We used a machine-learned model to estimate what the named method would give for every value below; these are not calculations or measurements. Some random noise has been added.

What does surrogate HSE06 give for the trapping energy (energy released when the neutral cluster binds one more neutral interstitial) of the complex formed when interstitial Cr joins a dopant-vacancy complex of composition Ge3V in Si? 3.0 eV.
Within the surrogate r2SCAN approximation, the work of separation after relaxation for the NiAl(110)/C40-type VSi2(11-21) boundary decorated with an amount of H equivalent to 0.20 ML (remark: not checked against measurements) takes the value 1.8 J/m².
Property: pair binding energy (energy of the isolated neutral defects minus that of the neutral pair); system: the nearest-neighbour configuration of a vacancy left by a missing O atom and the Sn-on-Sc substitution in Sc2O3 (Ia-3); surrogate HSE06 value: about 0.92 eV.
Density functional theory with surrogate HSE06 puts the complex binding energy (sum of the two neutral formation energies minus that of the neutral pair) for an added Cu atom on top of the layer and Ca substituting for Mo on neighbouring sites in monolayer MoS2 at 2.34 eV.
